# Predictions of a model fitted to DFT for possibly hypothetical materials

With ML-r2SCAN+rVV10, we obtain for non-crystalline silicon zirconium oxynitride (Si$_{0.89}$Zr$_{0.11}$O$_{0.918}$N$_{0.721}$) (remark: a learned potential made the glass) a density (d) of 3.00 g cm⁻³.

Calculations on Cu$_{3}$V$_{4}$B$_{2}$ (space group P$\bar{6}$2m) with ML-r2SCAN yield a formation enthalpy of -0.25 eV per atom.

Calculations on a vacant sulfur site in In$_{2}$SiS$_{3}$ (space group P$\bar{1}$) (under the most favorable growth conditions for the defect) with ML-r2SCAN with HSE06 band edges (remark: further charges may be stable) yield a ΔH$_{f}$ (E$_{F}$ = E$_{VBM}$ + E$_{g}$/2) of 1.21 eV.

Calculations on the ML SnO/Al(110) interface with ML-r2SCAN+rVV10 yield an ideal work of separation (unrelaxed) of 0.63 J m⁻².

Calculations on YSnNbO6 (space group P21/c) with ML-r2SCAN yield a bulk modulus K of 161 GPa.

Calculations on AlAs0.625P0.375/Al0.75Ga0.25P on Ge(110) with ML-HSE06 + spin-orbit coupling (remark: this method failed a lab check) yield a VBO (AlAs$_{0.625}$P$_{0.375}$ − Al$_{0.75}$Ga$_{0.25}$P) of 0.09 eV.

Calculations on the (110) facet of IrNiZr$_{4}$ (space group I422) with ML-r2SCAN yield a WF of 3.38 eV.

With ML-r2SCAN+rVV10, we obtain for non-crystalline Sn$_{0.64}$Al$_{0.27}$Zn$_{0.09}$O$_{1.78}$ (remark: a learned potential made the glass) an elastic modulus (E) of 138 GPa.

With ML-r2SCAN, we obtain for NbTa$_{3}$S$_{6}$ (space group P6$_{3}$22) an electron effective mass of 0.74 mₑ.

With ML-HSE06, we obtain for silicon replacing gallium in GaY$_{3}$S$_{6}$ (space group Cmc2$_{1}$) (remark: further charges may be stable) an ε(+/0) − E$_{v}$ of 2.80 eV.

Calculations on RuIn2 (space group Fddd) with ML-r2SCAN yield a formation enthalpy of -0.07 eV per atom.

With ML-r2SCAN with HSE06 band edges, we obtain for a vacant arsenic site in MnAs$_{4}$ (space group Cc) (remark: further charges may be stable) an ε(0/−) − E$_{v}$ of 0.53 eV.

With ML-r2SCAN+U+rVV10 and HSE06, we obtain for W$_{2}$CrO$_{6}$ (space group Pa$\bar{3}$) a static relative permittivity of 16.8.

Calculations on the (0001) facet of Co$_{7}$ZrY (space group R$\bar{3}$m) with ML-r2SCAN yield an E$_{surf}$ of 2.01 J m⁻².

Calculations on Mn$_{2}$Lu$_{2}$Sb$_{4}$Te$_{4}$Se$_{2}$S$_{5}$ (space group P$\bar{3}$m1) with ML-r2SCAN+rVV10 yield a formation enthalpy of -0.87 eV per atom.

Calculations on a neutral vacant nickel site in Sn$_{3}$Ni$_{6}$BaSb (space group P$\bar{6}$m2) (Ni-rich growth conditions) with ML-r2SCAN yield a formation enthalpy of 0.13 eV.

Calculations on the junction between Al$_{0.5}$In$_{0.5}$As and InP on InAs(001) with ML-HSE06 + spin-orbit coupling (remark: this method failed a lab check) yield a VBO (In$_{0.5}$Al$_{0.5}$As − InP) of 0.14 eV.

With ML-r2SCAN, we obtain for a-Fe-P-Ge (20 at.% P and 10 at.% Ge, balance Fe) (remark: a learned potential made the glass) a per-atom formation energy of -0.09 eV per atom.

With ML-r2SCAN, we obtain for RbAg(NO3)2 (space group P21/c) an ion-clamped dielectric constant of 2.65.

With ML-r2SCAN+rVV10, we obtain for P63/mmc Ti(10-11) on I4/mmm Ba2ZnN2(001) (remark: this method failed a lab check) an interfacial work of separation of 2.45 J m⁻².

Calculations on YB$_{6}$(111) grown on MgAl$_{2}$O$_{4}$(111) with ML-r2SCAN+rVV10 (remark: this method failed a lab check) yield an interfacial work of separation of 2.22 J m⁻².

Calculations on the junction between Al$_{0.25}$Ga$_{0.75}$As$_{0.375}$P$_{0.625}$ and GaSb$_{0.25}$As$_{0.75}$ on Ge(001) with ML-HSE06 + spin-orbit coupling (remark: this method failed a lab check) yield a VBO (Al$_{0.25}$Ga$_{0.75}$As$_{0.375}$P$_{0.625}$ − GaAs$_{0.75}$Sb$_{0.25}$) of -0.66 eV.

Calculations on the junction between ZnS$_{0.3125}$Se$_{0.1875}$Te$_{0.5}$ and Ga$_{0.125}$In$_{0.875}$P on AlAs$_{0.3125}$Sb$_{0.6875}$(001) with ML-HSE06 + spin-orbit coupling (remark: this method failed a lab check) yield a CBO (In$_{0.875}$Ga$_{0.125}$P − ZnS$_{0.3125}$Se$_{0.1875}$Te$_{0.5}$) of -0.58 eV.

Calculations on CuZn(110) on WB(110) (α-MoB structure) with ML-r2SCAN+rVV10 (remark: this method failed a lab check) yield an interfacial work of separation of 3.01 J m⁻².

Calculations on BaSb$_{2}$Te$_{4}$ (space group R$\bar{3}$m) with ML-r2SCAN+rVV10 yield an isotopically pure average lattice thermal conductivity at 300 K (r2SCAN, BTE) of 1.15 W m-1 K-1.

Calculations on a native fluorine interstitial in Zn$_{2}$CuF$_{6}$ (space group P2$_{1}$/c) (under the most favorable growth conditions for the defect) with ML-r2SCAN with HSE06 band edges (remark: further charges may be stable) yield a ΔH$_{f}$ (E$_{F}$ = E$_{VBM}$ + E$_{g}$/2) of 1.01 eV.

Calculations on the (151) facet of PdS$_{5}$ (space group Cmmm) with ML-r2SCAN yield a WF of 5.29 eV.

Calculations on CsF(100) grown on GeS(001) with ML-r2SCAN+rVV10 (remark: this method failed a lab check) yield an interfacial work of separation of 0.23 J m⁻².

Calculations on the (001) surface of Mg2ZnGa4 (space group I4/mmm) with ML-r2SCAN yield a WF of 4.02 eV.

With ML-r2SCAN, we obtain for an amorphous SiO$_{2}$–HfO$_{2}$ dielectric stack incorporating a layer of Ce–Y–O with cation fractions of 50% Ce and 50% Y (remark: a learned potential made the glass; this method failed a lab check; the HfO2 is largely crystalline) a change in threshold voltage of -0.450 V.

With ML-r2SCAN, we obtain for PdMn$_{3}$ (space group Pm$\bar{3}$m) (remark: without LO-TO splitting) an ω$_{max}$(Γ) of 245 cm^-1.

With ML-r2SCAN, we obtain for Ba3Pt4As4 (space group Immm) a plasma frequency ω$_{p}$ of 3.10 eV.